Estimates, from a fitted model

Each compound, then its ML-estimated ionization energy [electron volts]
MgPtO₃ (magnesium platinum oxide) is 7.0
Rb₃GaAs₂ (rubidium gallium arsenide) (P2₁/c, monoclinic) is 2.6
Ne0.8Rb0.2 is 12.5
CsIn₃Pb₂Br₁₄ (cesium indium lead bromide) is 7.3
Sn3P4 is 5.1
barium phosphide (Ba₃P₂) is 2.7
Ga0.8Al0.2Sb is 4.9
CaMg₂P₂ (calcium magnesium phosphide) is 4.6